Rough figures, taken from calculations and perturbed at random.

Using approximate DFT-HSE06, we find that the metastable transition level below conduction band (0/-1) for a pair made of a scandium substitutional on zirconium and a scandium substitutional on zirconium in baddeleyite (ZrO2) is 3.5 eV.
Property: metastable transition level below conduction band (-1/-2); system: a pair made of a nitrogen substitutional on oxygen and a nitrogen substitutional on oxygen in hexagonal GeO2; approximate DFT-HSE06 value: 2.00 eV.
For a pair made of a gallium interstitial and an indium substitutional on gallium in β-Ga2O3, we find the approximate DFT-HSE06 metastable transition level below conduction band (+3/+2) to be about 0.39 eV.
According to approximate DFT-HSE06, the metastable transition level below conduction band (+1/0) for a vacancy of O next to a vacancy of Sc in cubic Sc2O3 (Ia-3) equals 4.3 eV.
The approximate DFT-HSE06 value of the metastable transition level below conduction band (-2/-3) for a pair made of a strontium vacancy and a strontium vacancy in tetragonal SrTiO3 (remark: sensitive to the host's soft mode; the perfect host can distort, which the reference lacks) is 2.41 eV.
With the approximate DFT-HSE06 functional, the metastable transition level below conduction band (+6/+5) for a pair made of a silicon substitutional on hafnium and a carbon substitutional on oxygen in monoclinic HfO2 (remark: C_O–Si_Hf(+6) has rearranged away from the named sites; C_O–Si_Hf(+6) may not be converged) works out to 3.32 eV.
For a system consisting of O on N's site next to Sn on Ga's site in wurtzite GaN (P63mc), the approximate DFT-HSE06 metastable transition level below conduction band (+2/+1) is 0.09 eV.
